Learned estimates of DFT results for known or invented materials (not calculations).

LaCoN$_{3}$ in P2$_{1}$/c, monoclinic
functional: ML-r²SCAN
hole eff. mass: 2.74 m₀

YRh on amorphous ZrO2
functional: ML-r²SCAN
remark: a learned potential made the glass
ideal work of separation with unrelaxed surfaces: 3.48 J m⁻²

amorphous Si76Zr16Y8 oxynitride with 61% N
functional: ML-r²SCAN+rVV10
remark: a learned potential made the glass
formation energy per atom (E$_{form}$): -1.92 eV/atom

FrPb$_{30}$Se$_{30}$Br(02$\bar{2}$1) slab in R$\bar{3}$, rhombohedral
functional: ML-r²SCAN
surface energy per unit area: 0.27 J m⁻²

TiNbGaN in P$\bar{6}$m2, hexagonal
functional: ML-r²SCAN
E$_{form}$: -1.08 eV/atom

ZrAl3 on AlN(0001)
functional: ML-r²SCAN with HSE06 band edges
remark: this method failed a lab check
Schottky barrier to the conduction band: 2.57 eV

Cs$_{3}$Nb$_{4}$Tl$_{3}$Se$_{8}$ in Cmcm, orthorhombic
functional: ML-r²SCAN+rVV10
elastic shear modulus: 14.8 GPa

TaPd3 on ZnS(110)
functional: ML-r²SCAN with HSE06 band edges
remark: this method failed a lab check
Schottky barrier to the conduction band: 1.41 eV